Estimates, from a fitted model

# ML-estimated phonon thermal conductivity [W/(m K)]; ML-estimated formation enthalpy [eV/atom]; ML-estimated bulk modulus [GPa]; ML-estimated thermal conductivity [W/(cm K)]; ML-estimated microhardness [GPa]
BeCu<sub>2</sub>S<sub>4</sub>Sn | 5.8 -0.64 80 0.0359 3.99
AgSe<sub>8</sub>Si<sub>6</sub> | 1.51 -0.40 29.4 0.0130 2.42
Pnma GeS<sub>0.9</sub>O<sub>0.1</sub> | 2.05 -0.41 35.4 0.0148 1.63
K3Ba4Gd3Te10 | 1.39 -1.71 26.0 0.0109 1.18
R3m Ge1.01S0.2Te0.8 | 1.23 -0.23 37.1 0.0103 1.21
Na<sub>0.98</sub>Li<sub>0.02</sub>MgAs | 2.22 -0.75 37.8 0.0312 2.68